{"formula": "BeGeN2", "sg": "Pna21", "xc": "ML-r²SCAN", "incompressibility K [GPa]": 209}
{"formula": "As1 Mn1 Pd1", "sg": "P-62m", "xc": "ML-r²SCAN", "imaginary part of the dielectric function at 633 nm": 15.9}
{"formula": "ordered ScBeAl0.5In0.5Ga3Pd2", "sg": "Cm", "xc": "ML-r²SCAN", "elastic modulus c11 [GPa]": 175}
{"formula": "Ca2 Co2 P2 Y1 Zr3", "sg": "I-42d", "xc": "ML-r2SCAN+rVV10", "energy of cohesion [eV atom⁻¹]": 5.05}